Machine-learning estimates, not calculations

Compound & Space group & System & Functional & Remark & Result \\
\hline
monoclinic HfO2 & - & Ni_i-W_Hf associate & ML-HSE06 hybrid DFT & - & binding energy E_b ((W_Hf-Ni_i)⁻ from W_Hf⁻ + Ni_i⁰, isolated defects minus complex) 0.74 eV \\
ordered Hf0.5Zr0.5O2 & No. 7 & Y_Zr-Ag_Zr associate, an ordered alloy & ML-predicted HSE06 hybrid DFT & shallow levels aren't counted & (+/0) level relative to the valence band maximum 0.51 eV \\
3C-CSi & No. 216 & O_i-N_C associate & surrogate HSE06 hybrid DFT & - & binding energy E_b (neutral defects, isolated defects minus complex) 0.3 eV \\
alpha-quartz SiO2 & P3221 & interstitial Li next to interstitial O & ML-HSE06 hybrid DFT & - & binding energy E_b ((Li_i-O_i)⁺ from Li_i⁺ + O_i⁰, isolated defects minus complex) 0.24 eV \\
zincblende AsGa & - & W_Ga-Sr_Ga associate & ML-predicted HSE06 hybrid DFT & shallow levels aren't counted & acceptor ionization energy (0/-) 1.25 eV \\
2H-Se2W & - & P_Se-Cd_W associate & surrogate HSE06 hybrid DFT & shallow levels aren't counted & (2-/3-) level's depth below the conduction band minimum 0.09 eV \\
zincblende TeZn & - & W_Zn-N_Te associate & ML-estimated HSE06 hybrid DFT & - & binding energy E_b ((N_Te-W_Zn)⁻ from N_Te⁻ + W_Zn⁰, isolated defects minus complex) 0.38 eV \\
hexagonal BN & - & Si_B-C_B associate & surrogate HSE06 hybrid DFT & shallow levels aren't counted & (0/-) level's depth below the conduction band minimum 0.76 eV \\
diamond cubic Si & - & Mn_i-Bi_Si associate & ML-estimated HSE06 hybrid DFT & - & binding energy E_b (n-type limit, E_F = E_c, isolated defects minus complex) 0.44 eV \\
cubic In2O3 & - & Lu_In-Ca_In associate & ML-HSE06 hybrid DFT & shallow levels aren't counted & donor ionization energy (+/0) 2.19 eV \\
β-N4Si3 & - & antimony interstitial migration, q = +1 & ML-predicted HSE06 hybrid DFT & - & migration barrier 0.1 eV \\
La2O3 & P-3m1 & Ag migration by the interstitial mechanism, hexagonal, charge +2 & ML-r2SCAN meta-GGA & - & migration barrier 1 eV \\
beta-Ga2O3 & - & F_i-Be_Ga associate & estimated HSE06 hybrid DFT & - & binding energy E_b ((Be_Ga-F_i)²⁻ from Be_Ga⁻ + F_i⁻, isolated defects minus complex) -0.2 eV \\
zircon-type HfO4Si & - & oxygen-vacancy-assisted migration of oxygen-site tellurium, q = 0 & ML-r2SCAN meta-GGA & - & migration barrier 4.23 eV \\
monoclinic ZrO2 & P21/c & Lu on Zr's site next to interstitial Zr & ML-predicted HSE06 hybrid DFT & - & binding energy E_b ((Lu_Zr-Zr_i)²⁻ from Lu_Zr⁻ + Zr_i⁻, isolated defects minus complex) 0.07 eV \\
zincblende CdTe & - & In_Cd-As_Cd associate & estimated HSE06 hybrid DFT & - & binding energy E_b ((As_Cd-In_Cd)²⁺ from As_Cd⁺ + In_Cd⁺, isolated defects minus complex) -0.1 eV \\
molybdenite (MoS2) & No. 194 & Fe_Mo-As_S associate & ML-HSE06 hybrid DFT & - & binding energy E_b ((As_S-Fe_Mo)⁰ from As_S⁰ + Fe_Mo⁰, isolated defects minus complex) 0.13 eV \\
TaN & P-6m2 & S migration by the vacancy mechanism, WC-type, on Ta's site, paired with a vacancy of Ta & surrogate r2SCAN meta-GGA & - & migration barrier 3.83 eV \\
alpha-OSn & - & Ta_Sn-Ge_Sn associate & ML-estimated HSE06 hybrid DFT & - & binding energy E_b (E_F = E_v + E_g/2, isolated defects minus complex) 0.02 eV \\
bulk 2H-S2W & - & lithium interstitial migration, q = +1 & ML-predicted HSE06 hybrid DFT & - & migration barrier 0.56 eV \\
alpha-Al2O3 & R-3c & F on O's site next to Li on Al's site & estimated HSE06 hybrid DFT & - & binding energy E_b ((F_O-Li_Al)⁰ from F_O⁺ + Li_Al⁻, isolated defects minus complex) 1.18 eV \\
GaInO4Zn & No. 10 & Be_Ga-Be_Ga associate, an ordered alloy & surrogate HSE06 hybrid DFT & shallow levels aren't counted & (2+/+) level relative to the valence band maximum 0.04 eV \\
zinc-blende GaSb & F-43m & Hf on Ga's site next to Zr on Ga's site & estimated HSE06 hybrid DFT & - & binding energy E_b ((Hf_Ga-Zr_Ga)²⁺ from Hf_Ga⁺ + Zr_Ga⁺, isolated defects minus complex) -0.18 eV \\
rutile O2Sn & - & tungsten interstitial migration, q = +2 & surrogate r2SCAN meta-GGA & - & migration barrier 1.64 eV \\